Rough figures, taken from calculations and perturbed at random

Formula	Symmetry	System	Theory	Remark	Result
monoclinic HfO2	P21/c	substitutional Sn on the Hf sublattice next to a Sn_Hf substitution	approximate HSE06	some electrons of Sn_Hf–Sn_Hf(-4) may be the host's own; the host may rearrange around Sn_Hf–Sn_Hf(-4)	equilibrium binding energy at the conduction band's bottom -0.6 eV
4H-SiC	P63mc	complex of Ge replacing a Si atom and interstitial F	approximate HSE06	-	binding energy, neutral complex from neutral partners 0.24 eV